However they are worded, all statements below give machine-learned estimates of the named method's results, not calculations or measurements. Some random noise has been added.

For the dopant segregation energy (best interface site relative to the semiconductor interior, negative if the interface is preferred) of Sc (hcp) on SiGe(001) with the Sb_Si substitutional defect at the interface (remark: an idealized interface), ML-predicted r2SCAN yields -0.8 eV.
In the case of Ga occupying one Si site placed at the Mo3Ge (A15)-on-Si(110) interface (remark: an idealized interface), the segregation energy (best interface site versus semiconductor bulk, negative values favour pile-up) from ML-predicted r2SCAN is -1.2 eV.
If ML-predicted r2SCAN is used for interstitial W at the interface that Ge(001) forms with Lu5Si3 (remark: an idealized interface), the resulting dopant segregation energy (best interface site relative to the semiconductor interior, negative if the interface is preferred) is -3.25 eV.
In the case of a single C atom replacing Si placed at the Sc3Si5-on-SiGe(001) interface (remark: an idealized interface), the segregation energy from ML-predicted r2SCAN is -1.2 eV.
The ML-predicted r2SCAN number for the segregation energy of a single Cu interstitial at the buried interface of GdSi-covered Si(110) (remark: an idealized interface) is -1.7 eV.
The value we adopt for the ML-predicted r2SCAN bulk-to-interface segregation energy of the In_Si substitutional defect sitting between the BeCu film and the SiGe(001) surface (remark: an idealized interface) is -0.41 eV.
In the case of Sn substituting for Si at the Si(111) face beneath a layer of Ca2N (remark: an idealized interface), the solute segregation energy (energy with the dopant at its preferred interface site less that with it in the semiconductor) from ML-predicted r2SCAN is -0.56 eV.
For an interface between amorphous Al0.6Si0.4O1.7 and Si(001) containing the Ge_Si substitutional defect (remark: an idealized interface; a learned potential made the glass), the dopant segregation energy (best interface site relative to the semiconductor interior, negative if the interface is preferred) at the ML-predicted r2SCAN level of theory is -0.4 eV.
This section concerns one Ru atom in an interstitial position at the Ir/Ge(001) interface (remark: an idealized interface), whose segregation energy in ML-predicted r2SCAN is -2.7 eV.
The interfacial segregation energy for the Mo_i defect at the interface of Ge(001) with an overlayer of NiGe (remark: an idealized interface), according to ML-predicted r2SCAN, is about -2.57 eV.
For the interfacial segregation energy (energy at the preferred interface site, taking the semiconductor interior as zero) for the CaPb3 (relaxed from COD 5910096)/Si(001) interface with the Zn interstitial (remark: an idealized interface), the ML-predicted r2SCAN value is -1.9 eV.
For the Sc_i defect in the interfacial region of LaRh2/SiGe(001) (remark: an idealized interface), ML-predicted r2SCAN gives the dopant segregation energy as -2.07 eV.
As for Nb at an interstitial site located at the Si(111)/Pt boundary (remark: an idealized interface), the segregation energy per dopant atom with ML-predicted r2SCAN comes out at about -2.1 eV.
Next is one H atom in an interstitial position where Hf (hcp) meets Si(001) (remark: an idealized interface), where ML-predicted r2SCAN puts the interfacial segregation energy at -2.1 eV.
The ML-predicted r2SCAN data give the interfacial segregation energy (energy at the preferred interface site, taking the semiconductor interior as zero) for the Zn-on-Ge substitution at an interface site in the La2Ni3/Ge(110) stack (remark: an idealized interface) as -0.8 eV.
